Surrogate-model predictions

film of cubic TiIr3(100) on cubic ZrC(100) by surrogate r²SCAN+rVV10 => W_sep 3.27 J/m^2
film of hexagonal LiPd(10-10) on rhombohedral RbTbSe2(10-11) by surrogate r²SCAN+rVV10 (remark: this method failed a lab check: work of separation) => W_sep 1.03 J/m^2